| Formula | Space group | System | Functional | IP [eV] |
|---|---|---|---|---|
| NH₄VBr₃ | #173 | (11-21) slab | ML-r2SCAN+U | 5.32 |
| Ba₆As₃P | #44 | (010) slab | ML-r2SCAN+rVV10 | 2.70 |
| stannite Cu₂ZnGeTe₄ | - | (102) slab | ML-r2SCAN+rVV10 | 5.01 |
| YAlO₃ | #185 | (11-20) slab | ML-r2SCAN | 5.87 |
| Na2Co(HPO3)2 | P212121 | (001) surface | ML-r2SCAN+U | 5.48 |
| SrZr₂Si₂PbO₁₀ | #157 | (10-10) slab | ML-r2SCAN | 6.25 |
| Ba₂P₇Br | #11 | (001) slab | ML-r2SCAN | 4.59 |
| YOBr | C2/m | (40-3) surface | ML-r2SCAN | 6.95 |
| Sr₃P₂O₈ | #98 | (112) slab | ML-r2SCAN | 5.49 |
| Ba₄ZnS₅ | #82 | (120) slab | ML-r2SCAN | 4.31 |
| Pb₂NiTeO₆ | #12 | (001) slab | ML-r2SCAN | 5.33 |
| CaLaMgFeO6 | Pc | (010) surface | ML-r2SCAN+rVV10 | 6.03 |
| Ga₃AsP₂ | #186 | (11-20) slab | ML-r2SCAN | 5.38 |
| TiGeO₃ | #148 | (0001) slab | ML-r2SCAN+U+rVV10 | 5.72 |
| TiRuO₆ | #5 | (201) slab | ML-r2SCAN+rVV10 | 7.75 |
| Rb₈Ag₈Bi₇GaCl₄₀ | #2 | (112) slab | ML-r2SCAN | 6.26 |